Calculated results with some random noise added

gallium mononitride, defect pair of B replacing Ga and a N self-interstitial by approximate HSE06 → transition level above valence band (+3/+2) 0.23 eV
gallium monophosphide, defect pair of N replacing P and the H interstitial by approximate HSE06 → transition level above valence band (0/-1) 1.69 eV
elemental silicon, defect pair of substitutional Pt and a Si self-interstitial by approximate HSE06 (remark: Pt_Si–Si_i(+1) has rearranged away from the named sites; Pt_Si–Si_i(0) has rearranged away from the named sites) → transition level above valence band (+1/0) -0.1 eV
zinc telluride, defect pair of Al replacing Zn and the H interstitial by approximate HSE06 → transition level above valence band (+2/0) 0.83 eV
4H-carborundum, defect pair of Cl replacing C and the O interstitial by approximate HSE06 → transition level above valence band (+1/0) 2.18 eV
corundum (aluminum(III) oxide), defect pair of N replacing O and the Cu interstitial by approximate HSE06 → transition level above valence band (+1/0) 3.83 eV
aluminium nitride, defect pair of Be replacing Al and a N vacancy defect by approximate HSE06 → transition level above valence band (0/-1) 4.83 eV
cubic diindium trioxide, defect pair of Mo replacing In and the F interstitial by approximate HSE06 → transition level above valence band (+1/0) 2.86 eV
gallium monoarsenide, defect pair of antisite Ga on the As sublattice and O replacing As by approximate HSE06 (remark: the host may rearrange around Ga_As–O_As(-3); at or just beyond a band edge in HSE06) → transition level above valence band (-1/-3) 1.51 eV
monoclinic ordered Hf<sub>0.5</sub>Zr<sub>0.5</sub>O<sub>2</sub> (space group Pc, No. 7), defect pair of F replacing O and Sr replacing Hf, ordered alloy by approximate HSE06 → transition level above valence band (-1/-3) 5.95 eV
indium monophosphide, defect pair of Be replacing In and antisite P on the In sublattice by approximate HSE06 → transition level above valence band (+1/0) 0.86 eV
orthorhombic hafnium(IV) oxide (space group Pca2<sub>1</sub>, No. 29), defect pair of Sr replacing Hf and the H interstitial by approximate HSE06 (remark: the host may rearrange around Sr_Hf–H_i(+1)) → transition level above valence band (+1/-1) 1.53 eV
monoclinic gallium sesquioxide, defect pair of Be replacing Ga and In replacing Ga by approximate HSE06 → transition level above valence band (+1/0) 0.28 eV
A-type lanthanum sesquioxide, defect pair of F replacing O and N replacing O by approximate HSE06 (remark: F_O–N_O(+1) is lower with its parts further apart) → transition level above valence band (+1/0) 1.89 eV
cubic Sc2O3 (space group Ia-3), N on O's site next to Si on Sc's site by approximate HSE06 → transition level above valence band (+1/0) 2.28 eV
zircon-type hafnium(IV) silicate, defect pair of B replacing Si and P replacing Si by approximate HSE06 → transition level above valence band (+1/0) 1.4 eV
baddeleyite (zirconium(IV) oxide), defect pair of C replacing O and Mg replacing Zr by approximate HSE06 → transition level above valence band (+2/0) 3.81 eV
monoclinic indium gallium zinc oxide (space group P2/m, No. 10), gallium–oxygen divacancy, ordered alloy by approximate HSE06 → transition level above valence band (0/-1) 1.02 eV
2H-moly disulfide, defect pair of W replacing Mo and the H interstitial by approximate HSE06 → transition level above valence band (+1/0) 1.1 eV